crystal	space group	method	unscreened plasma frequency [eV]
Ca1 Pd6 Zr1	P4/mmm	ML-DFT (r2SCAN)	4.0
Al4 Ge1 Ni1	P4/mcc	ML-DFT (r2SCAN)	5.6
Al3 Ca1 Cu1 Ir2	P2/m	ML-DFT (r2SCAN)	4.5
AlIn3Sb8	Cm	ML-DFT (r2SCAN)	1.6
Fe2 Li5 Ni2	C2/m	ML-DFT (r2SCAN)	3.8
Ir1 Si15 Ti10 Zr50	Immm	ML-DFT (r2SCAN)	1.7
Bi1 Nb6 Te8	P-3	ML-DFT (r2SCAN)	1.8
Ca5Sc10In3Sn6	P63/mcm	ML-DFT (r2SCAN)	1.3